These notes report only estimates from a machine-learned model of what the named methods would give, not calculations or measurements. Some random noise has been added.

For C on the B site next to interstitial Ag (C_B–Ag_i) in BN (F-43m, No. 216), the estimated DFT-HSE06 binding energy Eb (energy released on pairing) for neutral pair from neutral constituents is 2.7 eV.
Evaluating the Eb (> 0 is attractive) for neutral defects for a substitutional copper atom adjacent to interstitial hafnium in α-Ge with estimated DFT-HSE06 gives 2.15 eV.
Density functional theory with estimated DFT-HSE06 puts the binding energy Eb for neutral defects (> 0 is attractive) for the complex formed by the Ru interstitial and a Sc-on-Ge substitution in zinc-blende SiGe (F-43m, no. 216, alloy with ordered site occupancy) at 2.45 eV.
For a vacant site bordered by one S and two Al in substitutional positions in diamond cubic Si (Fd-3m), estimated DFT-HSE06 gives the cluster binding energy (isolated neutral vacancy and dopants minus the neutral cluster) as 5.2 eV.
Estimated DFT-HSE06 puts the complex binding energy (energy cost of separating the pair) for neutral pair from neutral constituents for the copper-aluminum pair (Cu_i–Al_i) in cubic Y2O3 at 0.7 eV.
Density functional theory with estimated DFT-HSE06 puts the pair binding energy (energy of the isolated neutral defects minus that of the neutral pair) for 1L-WS2 with germanium on the W sublattice sitting right next to gold on the W sublattice at 1.7 eV.
